Calculated results with some random noise added

Within approximate r2SCAN meta-GGA, vacancy-mediated In diffusion on the Ti sublattice in rocksalt titanium carbide (remark: The search reached its limit of time before it had tried every likely hop, so a lower path is likelier than usual; The C atoms round a vacancy of Ti can bond to each other in many ways, of which a search meets only some) is found to have a migration barrier for 3D diffusion of 6.44 eV.

Within approximate r2SCAN meta-GGA, F_{i} migration in rutile tin dioxide (q=-1) is found to have an Em along [0 0 1] of 0.44 eV.